# Learned estimates of DFT results

1. C8H11IN4Te (P-1): ML-r²SCAN+SOC conduction-band spin splitting 0.0 meV
2. TaS2Br6 (P-1): ML-r²SCAN+SOC conduction-band spin splitting 0.0 meV
3. Ca2Hf2VP3O16 (C2/c): ML-r²SCAN+SOC conduction-band spin splitting 0.0 meV
4. K3AlP2 (P21/c): ML-r²SCAN+SOC conduction-band spin splitting 0.0 meV
5. Na3KAg2P2 (Pm): ML-r²SCAN+SOC conduction-band spin splitting 0.3 meV
6. Y4Er2C3Cl6 (I4/m): ML-r²SCAN+SOC conduction-band spin splitting 0.0 meV
7. KY2PS2 (P-3m1): ML-r²SCAN+SOC conduction-band spin splitting 0.0 meV
8. In2HgSnS4 (Amm2): ML-r²SCAN+SOC conduction-band spin splitting 7.7 meV
9. Ca2GaAsSe5 (Cmc21): ML-r²SCAN+SOC conduction-band spin splitting 3.0 meV
10. InRuO4 (I41md): ML-r²SCAN+SOC conduction-band spin splitting 0.2 meV
11. La6RuO6N3 (P1): ML-r²SCAN+SOC conduction-band spin splitting 1.5 meV
12. CsClF4 (I4/mcm): ML-r²SCAN+SOC conduction-band spin splitting 0.0 meV
13. BaSrCaMoO6 (F-43m): ML-r²SCAN+SOC conduction-band spin splitting 0.0 meV
14. Rb3Li2AgRh2F12 (R-3): ML-r²SCAN+SOC conduction-band spin splitting 0.0 meV
15. Cs2Sn2S3 (C2/c): ML-r²SCAN+SOC conduction-band spin splitting 0.0 meV
16. Tl5TaO5 (C2/c): ML-r²SCAN+SOC conduction-band spin splitting 0.0 meV
17. Mg3Ti3Al3V9S20 (P-1): ML-r²SCAN+SOC conduction-band spin splitting 0.0 meV
18. RbBiCu2Cl6 (R-3): ML-r²SCAN+SOC conduction-band spin splitting 0.0 meV
19. Mg3GeO (Pm-3m): ML-r²SCAN+SOC conduction-band spin splitting 0.0 meV
20. Fr3ZnInBr3F15 (P-4): ML-r²SCAN+SOC conduction-band spin splitting 1.3 meV
21. C10H12FMoO3 (P2_1): ML-r²SCAN+SOC conduction-band spin splitting 0.1 meV
22. Y2ZnSe4 (Fd-3m): ML-r²SCAN+SOC conduction-band spin splitting 0.0 meV
23. As2OS2 (P-1): ML-r²SCAN+SOC conduction-band spin splitting 0.0 meV
24. Li2CaThSe4 (P2/m): ML-r²SCAN+SOC conduction-band spin splitting 0.0 meV
25. Sr3AsN (Pnma): ML-r²SCAN+SOC conduction-band spin splitting 0.0 meV
26. Te3PN (P1): ML-r²SCAN+SOC conduction-band spin splitting 47.5 meV
27. SnNb(AsO4)3 (R3c): ML-r²SCAN+SOC conduction-band spin splitting 0.1 meV
28. C10H12FSbO3 (P2_1): ML-r²SCAN+SOC conduction-band spin splitting 0.6 meV
29. Cs5K3Br8 (R-3m): ML-r²SCAN+SOC conduction-band spin splitting 0.0 meV
30. Ba5Bi2OTe (P4/mmm): ML-r²SCAN+SOC conduction-band spin splitting 0.0 meV
31. K3LaAc2S6 (C2/m): ML-r²SCAN+SOC conduction-band spin splitting 0.0 meV
32. Co2Mg3S3 (R-3): ML-r²SCAN+SOC conduction-band spin splitting 0.0 meV